Properties predicted by machine learning for known or invented materials:

With ML-r2SCAN+rVV10, we obtain for 56SiO₂-34TiO₂-10HfO₂ glass (mol%) (remark: a learned potential made the glass) a formation energy of -3.1 eV/atom.
Calculations on 36.6TiO₂–17Sc₂O₃–32.7ZrO₂–13.7Ta₂O₅ glass (mol%) with ML-r2SCAN+rVV10 (remark: a learned potential made the glass) yield a formation energy of -3.5 eV/atom.
Calculations on amorphous Si58Al42 oxynitride with 32% N with ML-r2SCAN+rVV10 (remark: a learned potential made the glass) yield a formation energy of -2.4 eV/atom.
With ML-r2SCAN+rVV10, we obtain for 63Ga₂O₃-37Lu₂O₃ glass (mol%) (remark: a learned potential made the glass) a formation energy of -2.6 eV/atom.